Li2FeF4 in R-3, (10-14) surface
functional: ML-DFT-r2SCAN
γ_surf: 0.46 J m⁻²